Estimates for ideal, clean interfaces

We ran estimated r2SCAN+rVV10 on cubic RhSi(100) with a tetragonal CuAu(101) overlayer and found that its work of separation is 2.59 J/m².
We ran estimated r2SCAN+rVV10 on Re(0001)/Al₂SiO₅(001) (andalusite structure) (remark: this method failed a lab check: a work of adhesion's change between two substrates) and found that its work of separation is 1.28 J/m².
We ran estimated r2SCAN+rVV10 on tetragonal Pd₄Se(100) with a tetragonal Hf₃Si₂(100) overlayer and found that its work of separation is 5.16 J/m².
We ran estimated r2SCAN+rVV10 on Pm-3m ScPt3(111) on R-3 CaPdF6(11-20) (remark: this method failed a lab check: work of separation) and found that its work of separation is 2.63 J/m².
We ran estimated r2SCAN+rVV10 on P63/mmc Pt2Si3(0001) on Pm-3m LaCd(100) and found that its work of separation is 3.21 J/m².
When Rh(001)/Mo₂C(111) (ζ-Fe2N structure) is calculated with estimated r2SCAN+rVV10 (remark: this method has passed no lab check, and failed one on pairs that react), the work of separation is 4.53 J/m².
When RuAl(110)/MgTiO₃(101̄4) (ilmenite structure) is calculated with estimated r2SCAN+rVV10 (remark: this method failed a lab check: a work of adhesion's change between two substrates), the work of separation is 1.39 J/m².
We ran estimated r2SCAN+rVV10 on cubic LuRh₂(110) with a trigonal Ta₂C(101̄0) overlayer and found that its work of separation is 5.15 J/m².